{"compound": "ordered CuSe0.2S0.8", "space_group": "No. 12", "method": "ML-r²SCAN+rVV10", "estimated band gap [eV]": 0.00}
{"compound": "Pb15Hf16TeO48", "space_group": "No. 8", "method": "ML-hybrid DFT (HSE06)", "estimated band gap [eV]": 2.30}
{"compound": "MgZn8P2Se6", "space_group": "No. 44", "method": "ML-r²SCAN and r²SCAN+rVV10", "electronic permittivity": 6.86}
{"compound": "LiIn6W2O14", "space_group": "No. 32", "method": "ML-r²SCAN+rVV10, from the Fermi surface", "mean plasma frequency [eV]": 1.35}
{"compound": "TmIn3(110) contact on CaIn2P2(10-10), coincidence cell 2", "method": "ML-r²SCAN+rVV10 with HSE06 band edges", "remark": "this method failed a lab check; 4f levels left out", "electron barrier [eV]": 1.24}
{"compound": "Ra3Sn2O5S2", "space_group": "No. 139", "method": "ML-hybrid DFT (HSE06)", "estimated band gap [eV]": 1.30}
{"compound": "a-Te-As-Se-Si (20 at.% As, 13 at.% Se and 12 at.% Si, balance Te)", "method": "ML-hybrid DFT (HSE06)", "remark": "a learned potential made the glass", "estimated gap without tail states [eV]": 1.57}
{"compound": "Rb4Nb2Si8O23", "space_group": "P-1", "method": "ML-DFT (r2SCAN)", "hole mass [m_e]": 14.6}